Output of a DFT surrogate for real and hypothetical materials.

When amorphous Ge-S-Ta-Ga (33 at.% S, 22 at.% Ta and 8 at.% Ga, balance Ge) is calculated with ML-DFT-HSE06 (remark: a learned potential made the glass), the estimated gap without tail states is 2.17 eV.